Estimates for ideal, clean interfaces

According to ML-estimated r2SCAN+rVV10, Pm-3m TiIr3(111) on Fd-3m Pd13Te3(111) has a work per unit area to separate the interface into two free surfaces of 3.5 J/m^2.